ML-DFT (r2SCAN) gives Si and V on each other's sites in V3Si in Pm-3n (charge: 0) an energy to exchange two nearby atoms of 1.30 eV. an ML model of the study of adsorption in HSE06+D4 (starting from r2SCAN's structures) predicts that the (102) surface of ZnMgO2 in I-42d has an adsorption energy of H by HSE06+D4 of 0.37 eV. ML-hybrid DFT (HSE06) gives CaGa2O4 in P21/m a static permittivity of 12.4. ML-DFT (r2SCAN) predicts that amorphous SiO2/HfO2 with an oxide layer of 75% Gd and 25% Sm (remark: a learned potential made the glass; this method failed a lab check; the HfO2 is largely crystalline) has a threshold shift of -0.461 V. ML-r2SCAN on a learned potential's paths predicts that Ag vacancy hopping in tetragonal Ag2CoSiS4 in #121 (ion charge: 1, path: the easiest) has a migration barrier of 0.44 eV. ML-r2SCAN+rVV10 with HSE06 band edges gives cubic KBr(100) covered by hexagonal AgCoO2(0001), lattice match 2 a valence offset (film less substrate) of 2.54 eV. ML-r2SCAN+rVV10 predicts that trigonal MgBr2(0001)/cubic Mg3NF3(100) (remark: this method failed a lab check) has a work of separation of 0.25 J/m². ML-r2SCAN+rVV10 predicts that Fm-3m RbBr(100) on I41/a NbO2(101) (remark: this method failed a lab check) has a work of separation of 0.47 J/m². ML-DFT (r2SCAN) gives a neutral Pr vacancy in orthorhombic PrHgRh2 in #38 (Pr-rich) a defect formation energy of 4.45 eV. ML-DFT (r2SCAN) gives a single platinum impurity atom in hexagonal Hf in #194 a heat of solution from its element of -0.97 eV. ML-r2SCAN+rVV10 predicts that cubic TiW(100) [bcc (100)]/orthorhombic Sb2S3(100) (remark: this method failed a lab check) has a work of separation of 3.43 J/m². ML-r2SCAN+rVV10 predicts that triclinic CdAl2Te3S in #1 (absolute temperature 300 K) has an isotopically pure lattice thermal conductivity of 4.3 W/(m K).